Machine-learning estimates for possibly hypothetical materials (not simulated directly).

| formula | symmetry | system | functional | remark | result |
|---|---|---|---|---|---|
| glassy Hf0.63Si0.29Zr0.04Ti0.04O2 | - | - | ML-r2SCAN with HSE06's shift | a learned potential made the glass; this method failed a lab check | estimated Tauc gap energy E_T 4.8 eV |
| Y5Ga2Si2 | Cmce, No. 64 | (101) surface | ML-r²SCAN | - | E_vac − E_F 3.5 eV |
| film of PtPb4 on AlGaAs2(001) | - | - | ML-r2SCAN with HSE06 band edges | this method failed a lab check | electron Schottky barrier 1.1 eV |
| MgSe2 | Pa-3 | I on Se's site | ML-r2SCAN with HSE06 band edges | further charges may be stable | (-/0) thermodynamic transition level above the valence band edge 1.7 eV |
| AgTc–amorphous SiO2 interface | - | - | ML-r²SCAN | a learned potential made the glass | work of adhesion W_ad for rigid separation 0.2 J m-2 |
| Ba2PuBr6 | C2/m | - | ML-r2SCAN+rVV10 | - | hole mass 9 m_0 |
| glassy LiGeAlOxNy (Li:Ge:Al = 46:45:9, O:N = 50:50) | - | - | ML-r2SCAN+rVV10 | a learned potential made the glass | density (d) 3.8 g/cc |
| fcc Pd | - | single platinum impurity atom | ML-r²SCAN | - | heat of solution with respect to the pure elemental solute -0.1 eV |
| ScRu6Ge5 | Cmmm, No. 65 | (151) surface | ML-RPBE | - | RPBE ΔE_ads(*S) -1.5 eV |
| NdCoMg2 | Cmcm, No. 63 | - | ML-r²SCAN | - | heat of formation 0.0 eV atom⁻¹ |
| Y2Cu7 | R-3m, No. 166 | - | ML-r2SCAN+rVV10 | - | estimated energy band gap 0.0 eV |
| ThMg4TeAs2Se3 | R-3m, No. 166 | (10-17) surface | ML-r2SCAN+rVV10 | - | ionization potential (IP) 4.6 eV |